# Properties predicted by machine learning for possibly hypothetical materials

ML-r²SCAN run on RbPb2I5 (No. 140) finished: m_h* = 1.47 m₀
ML-r2SCAN+rVV10 run on C8H8K2O8Zn (No. 15) finished: m_h* = 16.6 m₀